Compound & Symmetry & Functional & Result \\
\hline
tetragonal LaGa$_{3}$CoPd$_{4}$ & I$\bar{4}$m2 & ML-r²SCAN & ε$_{2}$ at 1 eV excluding the intraband (Drude) term 41.5 \\
CaZn$_{2}$P$_{2}$(0001) covered by PbTe(111) & - & ML-r2SCAN+rVV10 with HSE06 band edges & ΔE$_{c}$ (PbTe relative to CaZn$_{2}$P$_{2}$) -1.19 eV \\
orthorhombic CsRbHg$_{2}$O$_{2}$ & Amm2 & ML-r2SCAN+rVV10 shifted to the HSE06 gap & real part of the complex refractive index at 589 nm 2.17 \\
triclinic SiHgAsIr$_{5}$ & P$\bar{1}$ & ML-r²SCAN & ε$_{2}$ at 1.5 eV excluding the intraband (Drude) term 28.0 \\